# Surrogate-model predictions for materials that may not exist (not simulated directly)

ML-HSE06 hybrid DFT gives AlBa2O12TaZn2 (P312, #149) a predicted band gap of 4.08 eV. ML-r2SCAN meta-GGA predicts that BaIO6Y (P312, #149) has a static permittivity of 10.2. ML-r2SCAN meta-GGA gives the (01-11) face of Ge2Te3 (P-3m1, #164) a surface energy of 0.16 J/m2. ML-r2SCAN meta-GGA predicts that the W–In antisite pair in In3Mo2N9W2 (P1, #1) (charge: 0) has an energy to exchange two nearby atoms of 3.76 eV. an ML model of the study of a defect (r2SCAN+rVV10, against HSE06's band edges) predicts that interstitial H in Ag2CdSSe3Sn (Cm, #8) (remark: further charges may be stable) has a defect's formation energy in mid-gap, under the growth that favours it of 1.11 eV. ML-r2SCAN+rVV10 predicts that a Pm-3m ScF3(110)/Fd-3m Si(110) stack (remark: this method failed a lab check) has a work of separation of 1.14 J/m². ML-r2SCAN meta-GGA predicts that Au8CuIn2 (C2/m, #12) has a plasma frequency of 6.81 eV. ML-HSE06 hybrid DFT gives amorphous As45Ga55 (remark: a learned potential made the glass) a predicted gap without tail states of 1.93 eV.